Machine-learning estimates, not calculations

tetragonal Hf3Te2(001) grown on tetragonal Sr3Ti2O7(001) / ML-r²SCAN+rVV10 (remark: this method failed a lab check: work of separation) / work of separation 0.4 J/m^2
P-6m2 ZrTe(10-11) on I-4 Ti3Ge(101) / ML-r²SCAN+rVV10 / work of separation 3 J/m^2